Estimates, from a fitted model

Columns: ML-estimated smallest direct gap [electron volts]; ML-estimated bulk modulus K [gigapascals]; ML-estimated linear thermal expansion coefficient [10⁻⁶/K]; ML-estimated static dielectric constant; ML-estimated melting point [kelvin]
C5O3N4SeF3, 4.30 9.4 29.7 4.1 332
sodium hexasulfide (NaS3), 2.76 15.6 31.6 7.4 513
cesium palladium nitride Cs2PdN2, 1.74 25.0 25.3 10 854
Co(SnP)3 (P2_1, No. 4), 0.66 76 11.7 32 1033
Gd4Sn3O12, 5.05 178 7.8 17 2300
Li6Sm4Si6O21, 6.89 105 11.1 10 1538
intermetallic RbZnBi, 0.32 25.0 24.4 13 894
barium strontium titanium oxide Ba0.23Sr0.77TiO3, 3.73 155 9.9 538 2046
Nb0.5Hf0.11N0.89O1.5, 3.34 61 11.1 21 1152
potassium indium oxide KInO2, 4.38 98 13.7 10 1837
Ca6Hf3Al2N10, 2.98 131 8.6 24 2118
Sc0.1Ga1.9O3, 5.24 188 6.8 12 1915
strontium zirconium oxide Sr3Zr2O7, 5.21 138 9.1 33 2529
La1.3Bi0.7S3 (C2/m), 1.81 61 14.2 39 1589
potassium silver indium selenide K0.8Ag0.2In5Se8, 1.81 28.9 14.5 13 1128
potassium niobium oxide K2Nb4O11, 4.01 91 8.4 34 1670
FeSiSe3, 1.06 38.1 12.1 10 1132
gold indium selenide AuInSe, 0.98 48.2 17.5 20 908
Na2PdN2, 1.83 57 23.4 11 951
Ni2AsS3, 1.40 72 14.3 14 1087
Ca0.82Fe0.18O, 3.17 122 11.9 13 2069
Mg3B2N4, 4.50 102 7.1 9 1593
Tl2In2SeTe3, 1.02 21.4 11.6 27 1026
SrHoAgS3, 2.88 60 13.8 14 1578